monoclinic Al2O3 (100)/orthorhombic Ag2SO4 (011) stack; ML-r2SCAN+rVV10 with HSE06 band edges; valence offset (film less substrate) -0.65 eV
NaLuF4 (P-3), F vacancy; ML-r2SCAN with HSE06 band edges (remark: further charges may be stable); transition level above valence band (0/-1) 8.33 eV
Mg2TeS (R3), Al on Mg's site; ML-r2SCAN+rVV10 with HSE06 band edges (remark: further charges may be stable); transition level above valence band (+1/0) 2.85 eV
junction between InAs0.875Sb0.125 and AlAs, coherently strained to (001)-oriented GaAs; ML-HSE06+SOC (remark: this method failed a lab check); electron barrier from the first layer into the second 0.75 eV
MgIrBi (F-43m, no. 216); ML-DFT (r2SCAN); bulk modulus 102 GPa
LaY2P7O22 (P4/mcc, no. 124), for T = 300 K; ML-DFT (r2SCAN); isotopically pure lattice thermal conductivity 2.64 W/(m K)
La6Si3B3Mo2P8 (Cmcm); ML-DFT (r2SCAN); shear modulus 63 GPa
stack with a mixed oxide of holmium (75%) and aluminum (25%) between amorphous SiO2 and amorphous HfO2; ML-DFT (r2SCAN) (remark: a learned potential made the glass; this method failed a lab check; the HfO2 is largely crystalline); threshold shift -0.263 V
SiO2 covered by Re3Be; ML-DFT (r2SCAN) (remark: a learned potential made the glass; this method failed a lab check); effective work function 4.17 eV
Tl2HgBr4 (R-3m, no. 166); ML-r2SCAN+rVV10; energy of formation -0.75 eV/atom
ZrC (100)/ML SnS2; ML-r2SCAN+rVV10 with HSE06 band edges (remark: this method failed a lab check); electron barrier 0.14 eV
a-B-Si-Ge-Al-O (cation ratio B:Si:Ge:Al = 45:23:23:9); ML-r2SCAN+rVV10 (remark: a learned potential made the glass); Young's modulus 40.9 GPa
mullite-type YMn2O5, interchange of one O atom and one Mn atom, charge: 0; ML-DFT (r2SCAN); energy to exchange two nearby atoms 9.21 eV
Ta4TiGe4W3 (C2/m, no. 12); ML-DFT (r2SCAN) (remark: without LO-TO splitting); top optical phonon 312 cm-1
Hf3Mn2Al6 (Pmmn); ML-DFT (r2SCAN); plasma frequency 1.94 eV
amorphous S10Ge9As7Se74; an ML model of a learned potential; density 3.87 g/cm³